Estimated by a model fitted to DFT

[ML-predicted r²SCAN+rVV10] hexagonal cadmium sulfide (10-10) on top of silver iodide (100): work of separation W_sep = 0.39 J m-2
[ML-predicted r²SCAN+rVV10] Pm-3m ScAl3(110) on Fm-3m LaP(100) (remark: this method failed a lab check: work of separation): work of separation W_sep = 1.28 J m-2
[ML-predicted r²SCAN+rVV10] barium hydride chloride (001) on top of SrAgP (10-12): work of separation W_sep = 0.58 J m-2
[ML-predicted r²SCAN+rVV10] Sr2Nb5O9 (001) on top of palladium monotelluride (0001): work of separation W_sep = 1.21 J m-2
[ML-predicted r²SCAN+rVV10] dysprosium dihydride (111) on top of indium(I) iodide (001) (remark: this method failed a lab check: work of separation): work of separation W_sep = 0.77 J m-2
[ML-predicted r²SCAN+rVV10] KErS2 (0001) on top of bismuth telluride (0001): work of separation W_sep = 0.3 J m-2
[ML-predicted r²SCAN+rVV10] molybdenum disilicide (101) on top of arsenic triselenide (010) (remark: this method failed a lab check: work of separation): work of separation W_sep = 1.12 J m-2
[ML-predicted r²SCAN+rVV10] tetragonal yttrium disilicide (001) on top of potassium lanthanum sulfide (10-11) (remark: this method failed a lab check: work of separation): work of separation W_sep = 0.48 J m-2
[ML-predicted r²SCAN+rVV10] Ru5Si3 (010) on top of Ti2GaC (0001): work of separation W_sep = 5.07 J m-2
[ML-predicted r²SCAN+rVV10] δ-NbN (100) on top of barium hexafluoronickelate(IV) (10-10) (remark: this method failed a lab check: work of separation): work of separation W_sep = 2.85 J m-2
[ML-predicted r²SCAN+rVV10] Zr-terminated zirconium diboride (0001) covered by strontium (111) (remark: this method has passed no lab check, and failed one on pairs that react): work of separation W_sep = 1.73 J m-2
[ML-predicted r²SCAN+rVV10] R-3m PdCoO2(01-15) on P-3m1 Sb2Te(0001): work of separation W_sep = 1.79 J m-2
[ML-predicted r²SCAN+rVV10] niobium disilicide (10-10) on top of AuZn (100): work of separation W_sep = 2.71 J m-2
[ML-predicted r²SCAN+rVV10] α-silicon nitride-structured silicon nitride (0001) covered by CuAu (101) (remark: this method failed its lab check): work of separation W_sep = 1.17 J m-2
[ML-predicted r²SCAN+rVV10] silver metasilicate (001) on top of rubidium bromide (100): work of separation W_sep = 0.59 J m-2
[ML-predicted r²SCAN+rVV10] Hf3Ge (100) on top of cobalt disilicide (110): work of separation W_sep = 4.27 J m-2
[ML-predicted r²SCAN+rVV10] rhenium (10-10) on top of copper cadmium tin sulfide (001) (remark: this method failed a lab check: work of separation): work of separation W_sep = 2.45 J m-2
[ML-predicted r²SCAN+rVV10] germanium monosulfide (100) on top of zinc monoarsenide (001): work of separation W_sep = 0.4 J m-2
[ML-predicted r²SCAN+rVV10] vanadium phosphide (10-10) on top of zirconium silicate (110) (remark: this method failed a lab check: work of separation): work of separation W_sep = 0.41 J m-2
[ML-predicted r²SCAN+rVV10] hafnium (0001) on top of wurtzite copper(I) iodide (10-10) (remark: this method failed a lab check: work of separation): work of separation W_sep = 2.15 J m-2
[ML-predicted r²SCAN+rVV10] FeAl3Si2 (001) on top of nickel monoboride (010): work of separation W_sep = 3.26 J m-2
[ML-predicted r²SCAN+rVV10] titanium(III) oxide (11-20) on top of YMg (100): work of separation W_sep = 2.11 J m-2
[ML-predicted r²SCAN+rVV10] I4/mcm CuAl2(110) on P-3m1 SnS2(0001) (remark: this method failed a lab check: work of separation): work of separation W_sep = 2 J m-2
[ML-predicted r²SCAN+rVV10] P213 RhSi(111) on Pm-3m PrB6(111): work of separation W_sep = 2.61 J m-2
[ML-predicted r²SCAN+rVV10] nickel monoboride (010) on top of niobium tetratelluride (100): work of separation W_sep = 1.04 J m-2
[ML-predicted r²SCAN+rVV10] hafnium diboride (0001) on top of Ge4As2Te7 (0001) (remark: this method failed a lab check: work of separation): work of separation W_sep = 2.28 J m-2
[ML-predicted r²SCAN+rVV10] Cu3Au (100) on top of lead sulfide (100) (remark: this method failed a lab check: work of separation): work of separation W_sep = 1.58 J m-2
[ML-predicted r²SCAN+rVV10] I-4 Ni3P(110) on Cmc21 Cs2S3(110) (remark: this method failed a lab check: work of separation): work of separation W_sep = 0.65 J m-2
[ML-predicted r²SCAN+rVV10] F-43m ZnTe(110) on I41/amd ScPO4(100): work of separation W_sep = 0.48 J m-2
[ML-predicted r²SCAN+rVV10] Pm-3n W(111) on R-3m RbNdS2(0001) (remark: this method failed a lab check: work of separation): work of separation W_sep = 0.47 J m-2
[ML-predicted r²SCAN+rVV10] Pm-3m TiIr3(110) on Pmc21 AlInN2(100) [wurtzite (11-20)] (remark: this method failed a lab check: work of separation): work of separation W_sep = 2.7 J m-2
[ML-predicted r²SCAN+rVV10] Pbcn Mo2C(101) on P-6m2 MoC(10-10): work of separation W_sep = 5.14 J m-2